Values estimated by a neural network for real and hypothetical materials.

BF6KZn in Imma by ML-r2SCAN meta-GGA → ΔE to next CB 2.3 eV
B14ClH14I in P-1 by ML-r²SCAN+rVV10 → ΔE to next CB 0.0 eV